Crystal	Space group	Method	Mean phonon frequency [cm-1]
PbTl$_2$O$_4$	Fd$\bar{3}$m, no. 227	ML-DFT (r2SCAN)	231
W$_2$Fe$_2$O$_9$	Cmc2$_1$, no. 36	ML-r2SCAN+U	378
MgBaSiO$_4$	P6$_3$, no. 173	ML-DFT (r2SCAN)	412
Pt$_3$La$_7$	P6$_3$mc, no. 186	ML-DFT (r2SCAN)	75
Cd$_3$MgS$_2$O$_2$	Cmc2$_1$, no. 36	ML-DFT (r2SCAN)	236
AgSrAs	P1, no. 1	ML-DFT (r2SCAN)	110
Au2ScGaO4	P-3m1	ML-DFT (r2SCAN)	314
Ra3Sc2O5S	P4/mmm	ML-DFT (r2SCAN)	250
Cd$_{21}$Mg$_5$Si$_4$Se$_{34}$	P321, no. 150	ML-r2SCAN+rVV10	150
Rb6NpO6	R-3	ML-DFT (r2SCAN)	199
BaICl	Pnma, no. 62	ML-r2SCAN+rVV10	99
DyKTe2	P-421m	ML-r2SCAN+rVV10	98